- YAg(110) (Pm-3m) on a Ba3SiO5(112) (I4/mcm) substrate: ML-r²SCAN+rVV10 (remark: this method failed a lab check) interfacial work of separation 1.0 J m⁻²
- HfSiS(001) (P4/nmm) on a Ni3Sn4(100) (C2/m) substrate: ML-r²SCAN+rVV10 (remark: this method failed a lab check) interfacial work of separation 1.4 J m⁻²